Compound	Symmetry	System	Functional	Remark	Result
manganese gallium phosphide (Mn$_{2}$Ga$_{6}$P)	P3m1	-	ML-r2SCAN+rVV10	-	saturation magnetic polarisation J$_{s}$ 0.007 T
Cs$_{2}$SiTe$_{3}$	P4$_{2}$/m	-	ML-r2SCAN+rVV10 shifted to the HSE06 gap	-	direct-transition absorption onset at α = 1 × 10⁴ cm⁻¹ 2.41 eV
scandium rhodium silicide (Sc$_{3}$RhSi$_{3}$)	Cmcm	-	ML-r2SCAN	-	interband contribution to ε$_{2}$ at 0.5 eV 49
MnAl$_{2}$TeO$_{8}$	P$\bar{1}$	-	ML-r2SCAN+U	-	c-axis hole effective mass 2.56 m_e
sodium erbium oxide (NaErO$_{2}$)	C2/c	F$_{O}$	ML-r2SCAN with HSE06 band edges	further charges may be stable; 4f levels left out	donor level (0/+1) below E$_{c}$ 0.22 eV
intermetallic Y$_{4}$Al$_{5}$	I4/mmm	-	ML-r2SCAN	-	color coordinate L* 78.0
MoSi2-type TaNi$_{2}$(001) on a PbFCl-type BaHBr(001) substrate	-	-	ML-r2SCAN+rVV10 with HSE06 band edges	this method failed a lab check	Φ$_{Bp}$ 2.43 eV
Sc$_{3}$Pd$_{3}$Ge$_{2}$Sb	P$\bar{3}$	-	ML-r2SCAN	-	reflectance R(λ$_{dip}$) 43.4 %